formula & symmetry & case & theory & ionization potential [eV] \\
\hline
Sr$_5$P$_2$O$_2$ & Ima2 & (010) face & ML-r2SCAN & 2.3 \\